strontium nickel magnesium fluoride (SrNiMgF6) (P-31c), at 300 K
functional: ML-r2SCAN+U
lattice thermal conductivity without isotope scattering: 4 W/m·K

Ba3 C3 Co1 N3 (P6_3/m)
functional: ML-r²SCAN
isotopically pure average lattice thermal conductivity at room temperature (r2SCAN, BTE): 2.6 W/m·K

calcium vanadium oxide (Ca2V3O8) (C2/m), at 300 K
functional: ML-r2SCAN+U
lattice thermal conductivity without isotope scattering: 6 W/m·K

MgCd2S3 (Imm2)
functional: ML-r2SCAN+rVV10
isotopically pure average lattice thermal conductivity at room temperature (r2SCAN, BTE): 8 W/m·K

strontium iron hydride (Sr2FeH6) (Fm-3m), at 300 K
functional: ML-r²SCAN
lattice thermal conductivity without isotope scattering: 17 W/m·K

calcium zinc oxide (Ca3Zn17O20) (P-4)
functional: ML-r²SCAN
isotopically pure average lattice thermal conductivity at room temperature (r2SCAN, BTE): 10 W/m·K

ordered Hg0.2Mg0.8Te (P6_3/mmc), temperature: 300
functional: ML-r²SCAN
isotopically pure average lattice thermal conductivity at room temperature (r2SCAN, BTE): 1.2 W/m·K

O4 Sm4 Te3 (Amm2), at 300 K
functional: ML-r²SCAN
lattice thermal conductivity without isotope scattering: 4 W/m·K